Surrogate-model predictions

Pnma lanthanum indate (001)/Pnnm calcium chloride (010) by surrogate r2SCAN+rVV10 => work of separation 1.18 J/m²
hafnium disilicide (101) (C49 type)/thallium(0001) interface by surrogate r2SCAN+rVV10 (remark: this method has passed no lab check, and failed one on pairs that react) => work of separation 1.31 J/m²
I-42m Cu2CdGeTe4(001)/P4/nmm lanthanum copper oxysulfide (001) by surrogate r2SCAN+rVV10 => work of separation 0.9 J/m²
Pnma magnesium orthosilicate (010)/P63mc zinc oxide (10-10) by surrogate r2SCAN+rVV10 => work of separation 1.65 J/m²
Cmcm Pd3S(001) on F-43m BeSe(110) by surrogate r2SCAN+rVV10 (remark: this method failed a lab check: work of separation) => work of separation 0.99 J/m²
Fm-3m CaF2(110) on P63/mmc LiO(11-20) by surrogate r2SCAN+rVV10 => work of separation 1.1 J/m²
P63/mmc terbium(10-10)/Fm-3m thorium mononitride (111) by surrogate r2SCAN+rVV10 => work of separation 3.02 J/m²
R-3m RbSmSe2(10-14) on I4/mmm OsAl2(001) by surrogate r2SCAN+rVV10 => work of separation 1.04 J/m²
Pm-3m YZn(111)/P4/mmm PdHg(110) by surrogate r2SCAN+rVV10 => work of separation 2.54 J/m²
Im-3m chromium(100)/P-31m barium antimonate (11-20) by surrogate r2SCAN+rVV10 (remark: this method failed a lab check: work of separation) => work of separation 3.21 J/m²
Fm-3m LaH2(110) on Pm-3m ScPt(110) by surrogate r2SCAN+rVV10 => work of separation 1.39 J/m²
P63/mmc copper(II) sulfide (0001)/Fd-3m LiGa(111) by surrogate r2SCAN+rVV10 => work of separation 1.39 J/m²
I4/mcm pentavanadium trisilicide (101)/P63/mmc rhenium(10-10) by surrogate r2SCAN+rVV10 => work of separation 5.21 J/m²
Fm-3m Na2Te(111) on Pnnm RuAs2(101) by surrogate r2SCAN+rVV10 => work of separation 0.56 J/m²
Fddd titanium digermanide (111)/Immm RbO(011) by surrogate r2SCAN+rVV10 (remark: this method failed a lab check: work of separation) => work of separation 0.47 J/m²
Pm-3m Ti3AlC(110)/R-3m LaSb5O12(10-14) by surrogate r2SCAN+rVV10 (remark: this method failed a lab check: work of separation) => work of separation 4.95 J/m²
Fm-3m Ag(111) on P63/mmc Mg(10-10) by surrogate r2SCAN+rVV10 => work of separation 1.79 J/m²
Pm-3m YbIn(100)/P4/nmm lanthanum fluorosulfide (001) by surrogate r2SCAN+rVV10 (remark: this method failed a lab check: work of separation) => work of separation 1.17 J/m²
P-421c Pd4Se(001)/Im-3m vanadium(110) by surrogate r2SCAN+rVV10 => work of separation 4.93 J/m²
I-42d zinc silicon arsenide (110)/Pa-3 SrN2O6(110) by surrogate r2SCAN+rVV10 => work of separation 0.32 J/m²
P-6m2 molybdenum phosphide (0001)/P-3m1 SrMg2Sb2(10-11) by surrogate r2SCAN+rVV10 (remark: this method failed a lab check: work of separation) => work of separation 1.93 J/m²
Cmcm tantalum monoboride (001)/P-3m1 platinum diselenide (0001) by surrogate r2SCAN+rVV10 => work of separation 1.63 J/m²
R-3m HgIn(01-12)/Ibam Ba2ZnBi2(010) by surrogate r2SCAN+rVV10 (remark: this method failed a lab check: work of separation) => work of separation 0.92 J/m²
F-43m GaN(110) on P-3m1 SrMg2As2(0001) by surrogate r2SCAN+rVV10 => work of separation 1.36 J/m²